Estimates, from a fitted model

For each compound: ML-estimated second-order elastic constant C44 [GPa]; ML-estimated heat of formation [eV/atom]; ML-estimated shear modulus G [GPa]; ML-estimated volume per atom [Å³]; ML-estimated melting point [kelvin]
Co3Er2Ti9 = 27 -0.20 35.4 17.29 1387
F7PSr = 19 -3.35 18.9 13.01 669
I6Rb3Tb = 4.6 -1.68 5.2 47.9 933
Fe0.5Mn0.5 = 140 -0.03 83 11.99 1645
BaCsF3 = 14 -3.64 16.1 23.5 1282
Ir0.62Os0.38 (No. 194) = 240 -0.04 245 13.98 2879
IrO7V2 = 36 -1.85 34.9 13.38 1231
Mg3V2In18 = 23 -0.09 21.3 23.5 710
La0.75Sr0.25Fe0.85Ni0.15O3 = 80 -2.71 73 12.19 1830
AgCl6Rb2Tb = 7.0 -2.12 10.0 29.7 901
CF3Mn = 25 -2.20 26.5 12.04 913
F12MgMnMo = 17 -2.72 15.5 13.76 542
O4SbY = 69 -2.70 69 12.62 2086
AlPd3 = 90 -0.67 59 14.33 1632
Cl3EuTl = 10 -2.10 11.0 30.3 887
I3NaNi = 4.5 -0.72 7.4 31.9 799